Estimated by a model fitted to DFT

ML-predicted r2SCAN+rVV10 run on film of VB(010) on Cd(101̄1) finished: work of separation = 3 J/m²
ML-predicted r2SCAN+rVV10 run on film of ErAs(100) on CsH(100) (remark: this method failed a lab check: work of separation) finished: work of separation = 0.4 J/m²
ML-predicted r2SCAN+rVV10 run on film of IrGe(011) on PtGe(001) finished: work of separation = 3.1 J/m²
ML-predicted r2SCAN+rVV10 run on film of SrHCl(001) on cubic CdS(100) finished: work of separation = 0.6 J/m²
ML-predicted r2SCAN+rVV10 run on film of Ti(0001) on ScNbO₄(110) (remark: this method failed a lab check: work of separation) finished: work of separation = 2.8 J/m²
ML-predicted r2SCAN+rVV10 run on film of TiAl₃(001) on InAs(100) (remark: this method failed a lab check: work of separation) finished: work of separation = 2.5 J/m²
ML-predicted r2SCAN+rVV10 run on film of K₂Pt(110) on RbLaS₂(0001) finished: work of separation = 0.5 J/m²
ML-predicted r2SCAN+rVV10 run on film of V₂GaC(0001) on KAuO₂(011) (remark: this method failed a lab check: work of separation) finished: work of separation = 4.4 J/m²
ML-predicted r2SCAN+rVV10 run on Fm-3m Co2MnSi(211) on P-1 In4Sn3O12(001) (remark: this method failed a lab check: work of separation) finished: work of separation = 2.3 J/m²
ML-predicted r2SCAN+rVV10 run on film of TiSe(101̄0) on HfRu(100) finished: work of separation = 2.8 J/m²
ML-predicted r2SCAN+rVV10 run on film of NdCd(111) on B₁₃C₂(0001) finished: work of separation = 3.9 J/m²
ML-predicted r2SCAN+rVV10 run on I4/mmm Pa(110) on I4/mmm SrGa4(112) finished: work of separation = 2.3 J/m²
ML-predicted r2SCAN+rVV10 run on film of Zr₂InN(0001) on HfB₂(101̄1) finished: work of separation = 4.4 J/m²
ML-predicted r2SCAN+rVV10 run on film of HoHg(110) on trigonal SiO₂(101̄0) (remark: this method failed a lab check: work of separation) finished: work of separation = 3.1 J/m²
ML-predicted r2SCAN+rVV10 run on film of ZrC(100) on TiS₃(101̄) (remark: this method failed a lab check: work of separation) finished: work of separation = 1.2 J/m²
ML-predicted r2SCAN+rVV10 run on film of Cs₂Se₃(110) on RuGa₂(001) finished: work of separation = 0.9 J/m²
ML-predicted r2SCAN+rVV10 run on I4/mmm WSi2(001) on P4132 Mo3Al2C(100) finished: work of separation = 4 J/m²
ML-predicted r2SCAN+rVV10 run on film of FePt(100) on MoP(101̄0) finished: work of separation = 4.1 J/m²
ML-predicted r2SCAN+rVV10 run on film of RbLaSe₂(0001) on CdBr₂(0001) finished: work of separation = 0.1 J/m²
ML-predicted r2SCAN+rVV10 run on film of Th(111) on Cu(100) finished: work of separation = 3 J/m²
ML-predicted r2SCAN+rVV10 run on film of K₂Te(111) on PtF₄(100) finished: work of separation = 1.9 J/m²
ML-predicted r2SCAN+rVV10 run on film of Cu(100) on NbSb₂(201̄) finished: work of separation = 2.1 J/m²
ML-predicted r2SCAN+rVV10 run on film of NbP(101) on Al₄C₃(0001) (remark: this method failed a lab check: work of separation) finished: work of separation = 1.3 J/m²
ML-predicted r2SCAN+rVV10 run on film of LaCd(111) on CaMg₂Sb₂(0001) (remark: this method failed a lab check: work of separation) finished: work of separation = 1.2 J/m²
ML-predicted r2SCAN+rVV10 run on film of Ta₃AlC₂(0001) on YGe(001) finished: work of separation = 3 J/m²
ML-predicted r2SCAN+rVV10 run on film of LaMg₃(100) on LiZn(111) finished: work of separation = 1.4 J/m²
ML-predicted r2SCAN+rVV10 run on film of Nb(110) on Xe(110) (remark: this method failed a lab check: work of separation) finished: work of separation = 0.2 J/m²
ML-predicted r2SCAN+rVV10 run on Pm-3m SrMg(100) on I4/mmm TiH2(112) finished: work of separation = 1.6 J/m²
ML-predicted r2SCAN+rVV10 run on film of Pb(111) on Mg(0001) finished: work of separation = 1.2 J/m²
ML-predicted r2SCAN+rVV10 run on film of Ir(111) on CaMg₂N₂(0001) (remark: this method failed a lab check: work of separation) finished: work of separation = 2.1 J/m²
ML-predicted r2SCAN+rVV10 run on film of Mo(110) on YNi₂(100) finished: work of separation = 3.8 J/m²
ML-predicted r2SCAN+rVV10 run on film of SrTe(100) on Cs₂TeBr₆(100) finished: work of separation = 0.2 J/m²